Sr2Ti3O8 (C2/m) was studied in ML-DFT-HSE06, where its optical permittivity ε_opt equals 4.06.
Within ML-DFT-r2SCAN, Hf4IrZn (P4/mmm) is found to have a predicted band gap Eg of 0.00 eV.
Within ML-RPBE, the (210) surface of Y2RuSn (Fm-3m) is found to have a RPBE-calculated nitrogen adsorption energy ΔE_N* of -1.36 eV.
Within ML-DFT-r2SCAN, Li9Te2WN3O9 (P-1) is found to have a hole mass of 7.7 m₀.
an AgTi/a-SiO2 gate stack was studied in ML-DFT-r2SCAN (remark: a learned potential made the glass), where its ideal work of separation with unrelaxed surfaces equals 0.68 J/m2.
Within ML-DFT-r2SCAN, the DyWN3(120) surface (No. 33) (remark: 4f levels left out) is found to have an ionization energy of 5.33 eV.
Within ML-DFT-r2SCAN, MnFeNi2 (No. 123) is found to have a plasma energy of 5.81 eV.
amorphous HfSiScON (22.4 at.% Hf, 9.9 at.% Si, 5.7 at.% Sc, 40.4 at.% O and 21.7 at.% N) was studied in ML-DFT-r2SCAN (remark: a learned potential made the glass), where its static dielectric constant equals 17.8.